crystal  space group  case  theory  remark  transition level ε(+/0) measured from the VBM [eV]
Li5TaO5  C2/m  V on Li's site  ML-HSE06  further charges may be stable  4.47